Machine-learning estimates, not calculations

Formula; Space group; System; Functional; Result
monoclinic HfO2; P21/c; interstitial O atom as a nearest neighbour of Lu on the Hf sublattice; ML-HSE06; complex binding energy for total charge -1 0.3 eV
θ-Al2O3; -; complex of Li at a site normally held by Al and an empty Al lattice site at nearest-neighbour separation; ML-predicted HSE06; energy gain upon Li_Al(-2) + v_Al(-2) → Li_Al–v_Al(-4) -1.24 eV
wurtzite GaN; P63mc; F at an interstitial site as a nearest neighbour of As at a site normally held by N; ML-estimated HSE06; fixed-charge binding energy (q = +3) 1.68 eV
bulk hexagonal BN; -; 1NN complex of K at an interstitial site with O occupying one N site; ML-HSE06; binding energy (positive if they attract) (between neutral defects) 2.35 eV
InGaZnO4; P2/m; Si on In's site next to Zr on Zn's site, an ordered alloy; surrogate HSE06; energy gain upon Si_In(+1) + Zr_Zn(+2) → Si_In–Zr_Zn(+3) -0.26 eV
B1 MgO; -; extra Be atom between lattice sites and one Li atom in place of a host Mg atom side by side; ML-predicted HSE06; binding energy of the pair in charge state +1 1.67 eV
4H-SiC; -; S occupying one C site as a nearest neighbour of one S atom in place of a host C atom; ML-estimated HSE06; charge-neutral pair binding energy 0.27 eV
cubic GaAs; -; Mn_Ga-N_As pair; surrogate HSE06; binding energy with pair and constituents neutral 0.37 eV
zircon-type HfSiO4; -; C_Hf-Ti_Hf complex; ML-HSE06; binding energy (positive if they attract) (C_Hf(+2) + Ti_Hf(0) → C_Hf–Ti_Hf(+2)) 0.27 eV
bixbyite In2O3; Ia-3; Al_In-Li_In pair; estimated HSE06; binding energy (positive if they attract) (between neutral defects) 0.38 eV
rutile SnO2; -; O vacancy next to an extra, interstitial Co atom; estimated HSE06; binding energy (positive if they attract) (between neutral defects) 0.71 eV
α-quartz SiO2; -; empty Si lattice site and a single H interstitial side by side; surrogate HSE06; fixed-charge binding energy (q = +1) 1.47 eV